# Neural-network predictions

[ML-DFT-r2SCAN] barium gold aluminum germanide Ba2Au3Al4Ge in P-4m2, neutral Au vacancy defect (VAu), under gold-rich conditions: change in total magnetic moment = 0.01 μB
[ML-DFT-r2SCAN] Ag2Nb2P6O21 in P1, neutral Ag vacancy defect (VAg), under silver-rich conditions: change in total magnetic moment = 1.09 μB